Machine-learning estimates, not calculations

According to estimated r²SCAN+rVV10, titanium ditelluride (0001)/Cu₂SnTe₃(101) has a work of separation of 0.39 J/m².
At the estimated r²SCAN+rVV10 level, a film of calcium(111) on rock salt-type barium oxide (001) (remark: this method failed a lab check: a work of adhesion's change between two substrates) shows a work of separation of 0.61 J/m².
According to estimated r²SCAN+rVV10, ScPd₃(111)/lithium peroxide (0001) (remark: this method failed a lab check: work of separation) has a work of separation of 2.23 J/m².
According to estimated r²SCAN+rVV10, PtTe(0001)/Ge₂As₂Te₅(0001) (remark: this method failed a lab check: work of separation) has a work of separation of 0.51 J/m².
According to estimated r²SCAN+rVV10, Im-3m Cr(100) on P-3m1 Sc2C(01-11) has a work of separation of 2.39 J/m².
At the estimated r²SCAN+rVV10 level, sodium(100)/A15 tungsten(100) shows a work of separation of 1.52 J/m².
At the estimated r²SCAN+rVV10 level, R-3c Zr3O(10-11) on Fm-3m Ca(100) shows a work of separation of 1.62 J/m².
According to estimated r²SCAN+rVV10, R-3m Y2C(0001) on Fm-3m Fe3Al(111) has a work of separation of 2.65 J/m².
At the estimated r²SCAN+rVV10 level, YPt₃(110)/diiridium phosphide (110) shows a work of separation of 4.37 J/m².
According to estimated r²SCAN+rVV10, tungsten disilicide (001)/strontium stannate (001) (remark: this method failed a lab check: work of separation) has a work of separation of 2.51 J/m².
According to estimated r²SCAN+rVV10, rhodium monotelluride (101̄1)/trigonal praseodymium(III) oxide (0001) (remark: this method failed a lab check: work of separation) has a work of separation of 1.08 J/m².
At the estimated r²SCAN+rVV10 level, Pm-3n Mo3Si(100) on Fm-3m Rb2SnCl6(110) (remark: this method failed a lab check: work of separation) shows a work of separation of 1.17 J/m².
At the estimated r²SCAN+rVV10 level, P-62m TaN(10-10) on Fm-3m NdSe(100) shows a work of separation of 2.52 J/m².
According to estimated r²SCAN+rVV10, a film of chromium(110) on delafossite-type PtCoO₂(112̄0) (remark: this method has passed no lab check, and failed one on pairs that react) has a work of separation of 3.91 J/m².
At the estimated r²SCAN+rVV10 level, gallium arsenide (110)/potassium oxide (111) shows a work of separation of 0.33 J/m².
According to estimated r²SCAN+rVV10, Pm-3m CoGa(111) on P63/mmc Lu(0001) has a work of separation of 4.38 J/m².
According to estimated r²SCAN+rVV10, Hf₅Te₄(100)/bismuth oxyfluoride (001) (remark: this method failed a lab check: work of separation) has a work of separation of 0.66 J/m².
According to estimated r²SCAN+rVV10, Im-3m K(110) on I4/mmm Tb2O2Te(103) (remark: this method failed a lab check: work of separation) has a work of separation of 0.59 J/m².
At the estimated r²SCAN+rVV10 level, Pd₄Se(100)/iron diarsenide (010) (remark: this method failed a lab check: work of separation) shows a work of separation of 2.91 J/m².
At the estimated r²SCAN+rVV10 level, NbPd₃(001)/VNi₃(001) shows a work of separation of 5.04 J/m².
According to estimated r²SCAN+rVV10, Zr₃AlN(021)/hexagonal niobium nitride (101̄0) has a work of separation of 3.83 J/m².
According to estimated r²SCAN+rVV10, a film of barium(110) on indium oxide (0001) (corundum type) (remark: this method failed a lab check: a work of adhesion's change between two substrates) has a work of separation of 2.46 J/m².
At the estimated r²SCAN+rVV10 level, cobalt digermanide (111)/magnesium selenide (100) (remark: this method failed a lab check: work of separation) shows a work of separation of 0.5 J/m².
At the estimated r²SCAN+rVV10 level, Zr₅Al₃C(101̄0)/silver aluminum selenide (110) (remark: this method failed a lab check: work of separation) shows a work of separation of 1.81 J/m².
According to estimated r²SCAN+rVV10, Bi(0001) on NbC(001) (rock salt structure) (remark: this method has passed no lab check, and failed one on pairs that react) has a work of separation of 0.72 J/m².
At the estimated r²SCAN+rVV10 level, P-6m2 WC(10-10) on P4/mmm BaNb4O6(001) shows a work of separation of 2.71 J/m².
At the estimated r²SCAN+rVV10 level, P-31c Ti6O(10-10) on Fm-3m YN(100) (remark: this method failed a lab check: work of separation) shows a work of separation of 3.51 J/m².
According to estimated r²SCAN+rVV10, boron arsenide (100)/Na₂HgO₂(001) has a work of separation of 2.56 J/m².
At the estimated r²SCAN+rVV10 level, Im-3m Mo(111) on Fd-3m YIr2(100) shows a work of separation of 4.38 J/m².
According to estimated r²SCAN+rVV10, nickel germanide (011)/PtTe(0001) has a work of separation of 0.92 J/m².
At the estimated r²SCAN+rVV10 level, a film of thallium(0001) on caesium chloride-type ruthenium monosilicide (110) (remark: this method has passed no lab check, and failed one on pairs that react) shows a work of separation of 1.44 J/m².
At the estimated r²SCAN+rVV10 level, Mo₃Ge(100)/cesium tellurium bromide (100) (remark: this method failed a lab check: work of separation) shows a work of separation of 0.52 J/m².